# Surrogate-model predictions (not calculations)

We ran ML-DFT-r2SCAN on a-W0.83Al0.17O2.745 (remark: a learned potential made the glass) and found that its static dielectric constant is 9.0.

When a-Se46Te54 is calculated with ML-DFT-r2SCAN (remark: a learned potential made the glass), the static dielectric constant is 25.9.

When a-HfYOxNy (Hf:Y = 81:19, O:N = 81:19) is calculated with ML-DFT-r2SCAN (remark: a learned potential made the glass), the static dielectric constant is 21.2.

When amorphous Sn59Ga33Mg8 oxide is calculated with ML-DFT-r2SCAN (remark: a learned potential made the glass), the static dielectric constant is 13.5.

When amorphous Si76N24 at 2.651 g/cm³ is calculated with ML-DFT-r2SCAN (remark: a learned potential made the glass), the static dielectric constant is 16.3.

When a-In0.71Hf0.16Zr0.13O1.645 is calculated with ML-DFT-r2SCAN (remark: a learned potential made the glass), the static dielectric constant is 18.0.

When a-Ge30Si36Te34 is calculated with ML-DFT-r2SCAN (remark: a learned potential made the glass), the static dielectric constant is 18.2.

We ran ML-DFT-r2SCAN on amorphous Ge37Te32S31 (remark: a learned potential made the glass) and found that its static dielectric constant is 15.8.

When a-As16B11Se44Sn29 is calculated with ML-DFT-r2SCAN (remark: a learned potential made the glass), the static dielectric constant is 22.8.

We ran ML-DFT-r2SCAN on a-As50Se24Te26 (remark: a learned potential made the glass) and found that its static dielectric constant is 17.1.

We ran ML-DFT-r2SCAN on a-AlSiOxNy (Al:Si = 71:29, O:N = 73:27) (remark: a learned potential made the glass) and found that its static dielectric constant is 8.3.

When a-Ga61Ge24Se15 is calculated with ML-DFT-r2SCAN (remark: a learned potential made the glass), the static dielectric constant is 20.2.

We ran ML-DFT-r2SCAN on amorphous Al57Ta28Y15 oxide (remark: a learned potential made the glass) and found that its static dielectric constant is 13.0.

We ran ML-DFT-r2SCAN on a-Ge0.43B0.3Ti0.27O1.85 (remark: a learned potential made the glass) and found that its static dielectric constant is 7.5.

We ran ML-DFT-r2SCAN on amorphous Si50Y21B21Al8 oxide (remark: a learned potential made the glass) and found that its static dielectric constant is 6.71.

When a-SiAlYTiOxNy (Si:Al:Y:Ti = 53:23:15:9, O:N = 50:50) is calculated with ML-DFT-r2SCAN (remark: a learned potential made the glass), the static dielectric constant is 11.1.

When a-AlSiBOxNy (Al:Si:B = 57:23:20, O:N = 83:17) is calculated with ML-DFT-r2SCAN (remark: a learned potential made the glass), the static dielectric constant is 6.94.

We ran ML-DFT-r2SCAN on a-Ga0.48Zn0.21Sn0.17In0.14O1.48 (remark: a learned potential made the glass) and found that its static dielectric constant is 13.2.

We ran ML-DFT-r2SCAN on amorphous Si41Zn31Mg28 oxynitride with 41% N (remark: a learned potential made the glass) and found that its static dielectric constant is 9.8.

When a-Zr0.86Ge0.14O2 is calculated with ML-DFT-r2SCAN (remark: a learned potential made the glass), the static dielectric constant is 21.3.

When a-Al0.82Ge0.18O1.59 is calculated with ML-DFT-r2SCAN (remark: a learned potential made the glass), the static dielectric constant is 8.9.

We ran ML-DFT-r2SCAN on a-Al0.55Si0.3Hf0.15O1.725 (remark: a learned potential made the glass) and found that its static dielectric constant is 8.1.

When amorphous Sr46La42Al12 oxide is calculated with ML-DFT-r2SCAN (remark: a learned potential made the glass), the static dielectric constant is 18.3.

When amorphous Si59Sc41 oxide is calculated with ML-DFT-r2SCAN (remark: a learned potential made the glass), the static dielectric constant is 8.3.

We ran ML-DFT-r2SCAN on amorphous B53Y47 oxynitride with 30% N (remark: a learned potential made the glass) and found that its static dielectric constant is 12.8.

We ran ML-DFT-r2SCAN on a-Ge8Sb26Se21Te45 (remark: a learned potential made the glass) and found that its static dielectric constant is 33.2.

We ran ML-DFT-r2SCAN on a-As39Se61 (remark: a learned potential made the glass) and found that its static dielectric constant is 11.1.

We ran ML-DFT-r2SCAN on a-Si0.69Hf0.31O2 (remark: a learned potential made the glass) and found that its static dielectric constant is 6.45.

We ran ML-DFT-r2SCAN on amorphous Y80Al20 oxide (remark: a learned potential made the glass) and found that its static dielectric constant is 16.7.

We ran ML-DFT-r2SCAN on a-Ga59Ge24Se17 (remark: a learned potential made the glass) and found that its static dielectric constant is 19.9.

When a-Zr0.46La0.37Si0.17O1.815 is calculated with ML-DFT-r2SCAN (remark: a learned potential made the glass), the static dielectric constant is 20.6.

We ran ML-DFT-r2SCAN on a-Ge28S44Te28 (remark: a learned potential made the glass) and found that its static dielectric constant is 10.6.